{"compound": "film of hexagonal MoC(11-20) on cubic CaF2(110)", "method": "ML-r²SCAN+rVV10", "interface dipole [eV]": 2.11}
{"compound": "P-3m1 ZrS2(0001) on F-43m ZnS(110)", "method": "ML-r²SCAN+rVV10", "interface dipole [eV]": -0.12}
{"compound": "film of tetragonal ZrGeO4(001) on cubic Mg3P2(110)", "method": "ML-r²SCAN+rVV10", "interface dipole [eV]": 0.09}
{"compound": "film of orthorhombic AlGaN2(100) [wurtzite (11-20)] on cubic ZnGa2O4(110)", "method": "ML-r²SCAN+rVV10", "interface dipole [eV]": -0.48}
{"compound": "film of cubic NaBr(100) on orthorhombic AlGaN2(010) [wurtzite (10-10)]", "method": "ML-r²SCAN+rVV10", "interface dipole [eV]": -1.24}
{"compound": "Fm-3m Au(111) on Pbcn CaNb2O6(100)", "method": "ML-r²SCAN+rVV10", "interface dipole [eV]": 1.85}
{"compound": "I4/mcm SrS2(112) on Imma Zn2SnO4(010) [spinel (110)], fit 2", "method": "ML-r²SCAN+rVV10", "interface dipole [eV]": -0.71}
{"compound": "film of cubic Ag(100) on trigonal CuScS2(11-20)", "method": "ML-r²SCAN+rVV10", "interface dipole [eV]": 0.02}
{"compound": "film of rhombohedral Bi2Te3(0001) on rhombohedral InF3(10-14), coincidence cell 2", "method": "ML-r²SCAN+rVV10", "interface dipole [eV]": -1.07}
{"compound": "film of cubic Li2O(111) on hexagonal BeO(10-10)", "method": "ML-r²SCAN+rVV10", "interface dipole [eV]": -1.60}
{"compound": "film of tetragonal K2PdCl4(100) on cubic TlCl(110)", "method": "ML-r²SCAN+rVV10", "interface dipole [eV]": -1.25}
{"compound": "film of hexagonal TaB2(10-11) on monoclinic NiWO4(120)", "method": "ML-r²SCAN+rVV10", "interface dipole [eV]": -0.43}
{"compound": "film of tetragonal HfO2(001) on tetragonal AgInS2(001)", "method": "ML-r²SCAN+rVV10", "interface dipole [eV]": -0.38}
{"compound": "Fd-3m HfW2(111) on Cmc21 Zn2PN3(100)", "method": "ML-r²SCAN+rVV10", "interface dipole [eV]": 1.01}
{"compound": "film of tetragonal W5Si3(100) on monoclinic ScNbO4(010)", "method": "ML-r²SCAN+rVV10", "interface dipole [eV]": 0.64}
{"compound": "Pca21 Bi2MoO6(100) on Pnma Cs2S(100)", "method": "ML-r²SCAN+rVV10", "interface dipole [eV]": 2.63}